Learned estimates of DFT results (not first-principles results).

Compound, Space group, System, Functional, Result
Cu5GeP2, I4/mmm, -, ML-r2SCAN, ε2^inter(1 eV) 30.6
Cs3Ti2Cl9, P6_3/mmc, "(10-11) surface plane, from the bulk band edges", ML-r2SCAN+rVV10, CBM depth below vacuum 3.64 eV
Ti4Al4GaCu7, F-43m, -, ML-r2SCAN, avg. Im ε_inter for λ from 800 to 2500 nm 32.9
ScMn2P5, I4/mmm, -, ML-r2SCAN, ratio of bulk to shear moduli (K/G) 1.45
RaTiWO6, P-31c, -, ML-r2SCAN shifted to the HSE06 gap, long-wavelength Δn 0.083
BaAl2Zn2Bi2Sb4N8, P3m1, -, ML-r2SCAN+rVV10, electronic density of states N(EF) with SO coupling 0.104 per eV per atom
TiTa2YAs2, P6_3/mmc, -, ML-r2SCAN, electronic density of states N(EF) with SO coupling 0.441 per eV per atom
Li4PuNp3In2GeS10, Cm, -, ML-r2SCAN, splitting between the lowest CB and the next like-spin CB 0.02 eV
LaScF6, Fm-3m, -, ML-r2SCAN, heat of formation with spin-orbit effects included -3.77 eV per atom
Rb2MgBr3Cl, Immm, -, ML-r2SCAN+rVV10, me*[001] 0.40 m0
"magnesium oxide (100) [Fm-3m]/xenon difluoride (101) [I4/mmm] interface, coincidence cell 2", -, -, ML-r2SCAN+rVV10 with HSE06 band edges, electron barrier from XeF2 into MgO 5.01 eV
Y2TaSiPt2W7, P-42m, -, ML-r2SCAN, elastic tensor component C66 89.5 GPa
La2Al5Ga4Si3Ni6Ir3, P-6, -, ML-r2SCAN, optical reflectivity R at 650 nm 51.3 %
Zn2TeS, I-42d, -, ML-r2SCAN and PBEsol+U, "ωLO,max 317 cm⁻¹"
C18H13BrTe, P-1, -, ML-r2SCAN+rVV10 shifted to the HSE06 gap, long-wavelength Δn 0.39
WRh2Ir, Amm2, -, ML-r2SCAN, crystallographic density Dx 17.0 g/cm3